Rough figures, taken from calculations and perturbed at random

{"formula": "baddeleyite-type hafnium oxide", "case": "sulfur at the oxygen position neighboring indium at the hafnium position", "xc": "approximate DFT-HSE06", "remark": "In_Hf–S_O(+5) can rearrange into a lower defect; In_Hf–S_O(+5) may not be converged; a level of In_Hf–S_O may be missing", "transition level ε(+5/+3) measured from the VBM [eV]": 1.4}
{"formula": "alpha-Al2O3", "sg": "R-3c", "case": "C on O's site next to C on O's site", "xc": "approximate DFT-HSE06", "remark": "C_O–C_O(+6) may not be converged; C_O–C_O(+4) may not be converged; the host may rearrange around C_O–C_O(+4); a level of C_O–C_O may be missing", "transition level ε(+6/+4) measured from the VBM [eV]": 0.77}